Surrogate-model predictions

According to estimated r²SCAN+rVV10, Pm-3n V3Sn(100) on Pca21 HfO2(110) (remark: this method failed a lab check: work of separation) has a work of interfacial separation of 2.63 J/m². At the estimated r²SCAN+rVV10 level, Ir(111) on PtSi(111) (MnP structure) (remark: this method has passed no lab check, and failed one on pairs that react) shows a work of separation (WoS) of 3.63 J/m². According to estimated r²SCAN+rVV10, Fm-3m ScSb(100) on Pm-3m LaCd(100) has a work of interfacial separation of 1.56 J/m². According to estimated r²SCAN+rVV10, the SrPd5(0001) [P6/mmm]/MgPdF6(01-12) [R-3] interface (remark: this method failed a lab check: work of separation) has a work of interfacial separation of 2.72 J/m².